Estimates from a network trained on simulations for known or invented materials (not calculations):

Formula, Space group, Case, Functional, Remark, (0/-1) thermodynamic transition level above the valence band edge [eV]
Sr3GaN3, P6_3/m, scandium incorporated on the strontium sublattice (ScSr), ML-r2SCAN with HSE06 band edges, further charges may be stable, 1.79
AgZn2ScO4, P-3m1, tantalum incorporated on the silver sublattice (TaAg), ML-HSE, further charges may be stable, 2.84
Hg2BeS3, Cmc2_1, nickel incorporated on the sulfur sublattice (NiS), ML-r2SCAN+rVV10 with HSE06 band edges, further charges may be stable, 1.53
scheelite-type lutetium(III) phosphate, -, interstitial lutetium (Lu_i), ML-r2SCAN with HSE06 band edges, further charges may be stable, 6.12
Sc3O4Br, Cmcm, selenium incorporated on the bromine sublattice (SeBr), ML-r2SCAN with HSE06 band edges, further charges may be stable, 2.05
W2SeS3, Pm, Ca on W's site, ML-r2SCAN+rVV10 with HSE06 band edges, further charges may be stable, 0.19
Cd2ZnTe3, Cc, silver incorporated on the cadmium sublattice (AgCd), ML-HSE, further charges may be stable, 0.11
Li7Y7MoSe7O10, R3, antisite yttrium on the lithium sublattice (YLi), ML-r2SCAN with HSE06 band edges, further charges may be stable, 2.09
Rb2GeTe5, I4/mcm, vacancy on the germanium sublattice (VGe), ML-r2SCAN with HSE06 band edges, further charges may be stable, 0.64
BaSr2(AsO4)2, P2_1/c, antisite strontium on the barium sublattice (SrBa), ML-r2SCAN with HSE06 band edges, further charges may be stable, 5.65
TlCd(NO2)3, R3, interstitial hydrogen atom (H_i), ML-DD-RSH-CAM, further charges may be stable, 3.88
half-Heusler ZrCoBi, -, tin incorporated on the bismuth sublattice (SnBi), ML-HSE, further charges may be stable, 0.07